Surrogate-model predictions

Crystal; Method; Remark; Ideal work of separation [J m-2]
CrB4(101)/Zr3Si(100) interface; ML-predicted r2SCAN+rVV10; -; 3.96
CuGaS2(110)/MnTiO3(10-14) interface; ML-predicted r2SCAN+rVV10; -; 0.92
MnBi(10-10)/ZrMo2(110) interface; ML-predicted r2SCAN+rVV10; -; 2.64
V3Sb(110)/Sm(0001) interface; ML-predicted r2SCAN+rVV10; -; 3.34
Rh(111)/Si-terminated RuSi(111); ML-predicted r2SCAN+rVV10; this method has passed no lab check, and failed one on pairs that react; 4.61
Zr3Al3C5(0001)/PtIn2(111) interface; ML-predicted r2SCAN+rVV10; -; 1.87
Ta2N(0001)/Ti(10-10) interface; ML-predicted r2SCAN+rVV10; -; 5.06
CaNb2O6(010)/RbAlF4(001) interface; ML-predicted r2SCAN+rVV10; -; 0.19
Ru(0001)/CaO2(001) interface; ML-predicted r2SCAN+rVV10; this method failed a lab check: work of separation; 4.93
Os(0001)/BaO-terminated BaTiO3(001); ML-predicted r2SCAN+rVV10; this method failed a lab check: a work of adhesion's change between two substrates; 0.88
ScSi(001)/PtSe2(0001) interface; ML-predicted r2SCAN+rVV10; -; 0.96
LiC(101)/ScF3(110) interface; ML-predicted r2SCAN+rVV10; -; 0.42
NbB2(0001)/CoSn2(110) interface; ML-predicted r2SCAN+rVV10; -; 3.66
CoPt(001)/VIr3(100) interface; ML-predicted r2SCAN+rVV10; -; 6.94
R-3m Y2C(10-14) on Fm-3m Au(100); ML-predicted r2SCAN+rVV10; -; 3.14
PdSi(101)/SrZn2P2(0001) interface; ML-predicted r2SCAN+rVV10; this method failed a lab check: work of separation; 1.33